1. MnSbTeO6 in P321: ML-r2SCAN+U and HSE06 static dielectric constant 11
2. a-WMgOx (W:Mg = 75:25): ML-DFT-r2SCAN (remark: a learned potential made the glass) static dielectric constant 10
3. monoclinic AsGaLaPSZn in Cm, #8: ML-DFT-r2SCAN shear modulus 37 GPa
4. Pm-3n Mo3Si(100) on P4/nmm SnO(001): ML-r2SCAN+rVV10 (remark: this method failed a lab check) work of separation 1.5 J/m²
5. Ti3Sb on N-terminated diamond(111): ML-DFT-r2SCAN interface energy 3.3 J/m²
6. cubic Cd₂Hf₃S₈ in P4₃32, #212: ML-DFT-HSE06 estimated band gap 2.1 eV
7. hexagonal Zr in P6₃/mmc, #194, dilute-limit Zn incorporation: ML-DFT-r2SCAN heat of solution from its element -0.1 eV
8. LiScIn2Cl6 in Pccn: ML-r2SCAN+rVV10 mean electron effective mass 3 m_e